Crystal	Space group	System	Theory	Result
Sc13Ta4GeO3	P2/m	-	ML-r²SCAN	plasma frequency ωp 1.6 eV
Al3Nb2Y4C3	C2/c, monoclinic	-	ML-r²SCAN	plasma frequency ωp 2.3 eV
SrNiP	P-6m2	neutral Ni vacancy, Ni-rich	ML-r²SCAN	formation energy 0.6 eV
NbAg3Se4	P-43m, cubic	neutral silver vacancy (VAg), Ag-rich	ML-r²SCAN	formation energy 0.8 eV
single-layer MoSSe (Se side down)/TiN(100)	-	-	ML-r2SCAN+rVV10	work of adhesion W_adh for rigid separation 0.6 J/m^2
Mn2Ni3IrGa2	P-4m2	-	ML-r²SCAN	bulk modulus B 184 GPa
C16H14Cl2N2	P2_1/c, monoclinic	-	ML-HSE06	predicted band-gap energy 3.8 eV
single-layer BiOI/VTe2	-	-	ML-r2SCAN+rVV10	work of adhesion W_adh for rigid separation 0.2 J/m^2